# Neural-network predictions for known or invented materials (not first-principles results)

Compound; Functional; Remark; Result
Hg₀.₆₈₇₅Zn₀.₃₁₂₅Se₀.₁₂₅Te₀.₈₇₅–MgSe₀.₃₁₂₅Te₀.₆₈₇₅ heterointerface, pseudomorphic on InP(001); ML-HSE06+SOC; this method failed a lab check; conduction band discontinuity ΔE_c (positive if higher in MgSe₀.₃₁₂₅Te₀.₆₈₇₅) 1.23 eV
In₀.₁₂₅Al₀.₃₁₂₅Ga₀.₅₆₂₅As–ZnS₀.₄₃₇₅Te₀.₅₆₂₅ heterointerface, pseudomorphic on Ge(110); ML-HSE06+SOC; this method failed a lab check; conduction band discontinuity ΔE_c (positive if higher in ZnS₀.₄₃₇₅Te₀.₅₆₂₅) 0.23 eV
Al₀.₃₇₅Ga₀.₆₂₅N–Mg₀.₃₁₂₅Zn₀.₆₈₇₅O heterointerface, pseudomorphic on ZnO(0001); ML-HSE06+SOC; this method failed a lab check; conduction band discontinuity ΔE_c (positive if higher in Mg₀.₃₁₂₅Zn₀.₆₈₇₅O) -0.32 eV
GaAs–In₀.₁₈₇₅Al₀.₂₅Ga₀.₅₆₂₅As₀.₄₃₇₅P₀.₅₆₂₅ heterointerface, pseudomorphic on In₀.₄₃₇₅Ga₀.₅₆₂₅P(001); ML-HSE06+SOC; this method failed a lab check; conduction band discontinuity ΔE_c (positive if higher in In₀.₁₈₇₅Al₀.₂₅Ga₀.₅₆₂₅As₀.₄₃₇₅P₀.₅₆₂₅) 0.29 eV
Ge₀.₈₇₅Sn₀.₁₂₅–Al₀.₁₈₇₅Ga₀.₈₁₂₅As heterointerface, pseudomorphic on GaAs(001); ML-HSE06+SOC; this method failed a lab check; conduction band discontinuity ΔE_c (positive if higher in Al₀.₁₈₇₅Ga₀.₈₁₂₅As) 0.22 eV
Al₀.₃₁₂₅Ga₀.₆₈₇₅As₀.₆₈₇₅P₀.₃₁₂₅–In₀.₁₂₅Al₀.₈₇₅As₀.₆₂₅P₀.₃₇₅ heterointerface, pseudomorphic on GaAs(001); ML-HSE06+SOC; this method failed a lab check; conduction band discontinuity ΔE_c (positive if higher in In₀.₁₂₅Al₀.₈₇₅As₀.₆₂₅P₀.₃₇₅) -0.26 eV
CdTe–Hg₀.₃₇₅Cd₀.₆₂₅S₀.₃₁₂₅Te₀.₆₈₇₅ heterointerface, pseudomorphic on Zn₀.₄₃₇₅Cd₀.₅₆₂₅Te(110); ML-HSE06+SOC; this method failed a lab check; conduction band discontinuity ΔE_c (positive if higher in Hg₀.₃₇₅Cd₀.₆₂₅S₀.₃₁₂₅Te₀.₆₈₇₅) -0.82 eV
Zn0.875Cd0.125Te/Hg0.4375Mg0.5625Se on Hg0.5625Mg0.4375S(001); ML-HSE06+SOC; this method failed a lab check; conduction band discontinuity ΔE_c (positive if higher in Hg₀.₄₃₇₅Mg₀.₅₆₂₅Se) -1.31 eV
Zn₀.₁₈₇₅Cd₀.₈₁₂₅Se–Al₀.₄₃₇₅Ga₀.₅₆₂₅As₀.₂₅Sb₀.₇₅ heterointerface, pseudomorphic on InAs(001); ML-HSE06+SOC; this method failed a lab check; conduction band discontinuity ΔE_c (positive if higher in Al₀.₄₃₇₅Ga₀.₅₆₂₅As₀.₂₅Sb₀.₇₅) 0.83 eV
In₀.₉₃₇₅Al₀.₀₆₂₅As₀.₅P₀.₅–GaAs₀.₃₁₂₅Sb₀.₆₈₇₅ heterointerface, pseudomorphic on GaAs(110); ML-HSE06+SOC; this method failed a lab check; conduction band discontinuity ΔE_c (positive if higher in GaAs₀.₃₁₂₅Sb₀.₆₈₇₅) 0.32 eV
Al₀.₃₁₂₅Ga₀.₆₈₇₅Sb–Hg₀.₂₅Cd₀.₇₅Se heterointerface, pseudomorphic on GaSb(001); ML-HSE06+SOC; this method failed a lab check; conduction band discontinuity ΔE_c (positive if higher in Hg₀.₂₅Cd₀.₇₅Se) -1.16 eV
InAs–ZnS₀.₁₈₇₅Te₀.₈₁₂₅ heterointerface, pseudomorphic on InP(001); ML-HSE06+SOC; this method failed a lab check; conduction band discontinuity ΔE_c (positive if higher in ZnS₀.₁₈₇₅Te₀.₈₁₂₅) 1.29 eV
MgS/MgS0.6875Se0.3125 on InAs0.3125P0.6875(001); ML-HSE06+SOC; this method failed a lab check; conduction band discontinuity ΔE_c (positive if higher in MgS₀.₆₈₇₅Se₀.₃₁₂₅) -0.07 eV
AlSb–In₀.₀₆₂₅Ga₀.₉₃₇₅As₀.₆₈₇₅Sb₀.₃₁₂₅ heterointerface, pseudomorphic on InP(110); ML-HSE06+SOC; this method failed a lab check; conduction band discontinuity ΔE_c (positive if higher in In₀.₀₆₂₅Ga₀.₉₃₇₅As₀.₆₈₇₅Sb₀.₃₁₂₅) -0.47 eV
GaAs₀.₆₂₅P₀.₃₇₅–In₀.₂₅Al₀.₇₅P heterointerface, pseudomorphic on In₀.₁₂₅Al₀.₈₇₅As(001); ML-HSE06+SOC; this method failed a lab check; conduction band discontinuity ΔE_c (positive if higher in In₀.₂₅Al₀.₇₅P) -0.19 eV
In₀.₃₁₂₅Ga₀.₆₈₇₅As₀.₄₃₇₅P₀.₅₆₂₅–Al₀.₆₂₅Ga₀.₃₇₅As₀.₃₇₅P₀.₆₂₅ heterointerface, pseudomorphic on GaP₀.₈₇₅Sb₀.₁₂₅(001); ML-HSE06+SOC; this method failed a lab check; conduction band discontinuity ΔE_c (positive if higher in Al₀.₆₂₅Ga₀.₃₇₅As₀.₃₇₅P₀.₆₂₅) -0.11 eV